Estimates, from a fitted model

# ML-estimated Debye characteristic temperature [K]; ML-estimated formation enthalpy [eV/atom]; ML-estimated highest optical mode frequency [cm⁻¹]
Os₄N (No. 221): 360 0.11 420
Al₂Fe₂.₀₃Co₀.₉₇Si₃: 618 -0.41 500
Hf₁₄Ti₄O₁₃: 380 -2.38 550
Sc3Nb: 312 -0.07 220
KGa₂Au₃: 189 -0.31 190
CrV₄Se₈: 284 -0.86 330
Cs₅Te₈: 120 -0.84 170
Y3Cu: 213 -0.16 170
LaFeRuO0.95F0.05 (P4/nmm): 276 -1.39 450
Fe₄S₂O: 351 -0.66 570
SmCoSn2: 256 -0.54 230
CeSbClO₄: 314 -2.46 790
CuSO₃: 343 -1.14 1100
SrRu₂Si₂: 338 -0.70 420
CdPd₂Sb₂ (No. 129): 202 -0.43 190
Ca₄Ta₂Ge₃O₁₂: 410 -2.77 810
Ho₂Zr₂O₇: 516 -3.84 790
LaRhGa₄B₂ (No. 123): 357 -0.54 610
Gd₃Zr₈Co: 206 -0.15 190
Tm2WO2: 324 -2.31 460
TiPS: 527 -1.17 430
CaOs₄As₁₂: 350 -0.35 310
Sr₅Ga₄Bi₅: 172 -0.68 190
CaSn₂Ge₂: 237 -0.35 220
BaTaSe₂: 200 -1.36 210
Tb₂Ta₄Si₃C₃: 389 -0.70 680
GeSb: 218 -0.02 210
CsCuSnTe₃: 142 -0.53 200
Ni₇B₃: 505 -0.26 580
Er₂Al₂IrAu₂: 231 -0.88 320
Na₃SrDySiSe₆: 216 -1.52 410
Zr₆AgBi₂: 256 -0.43 220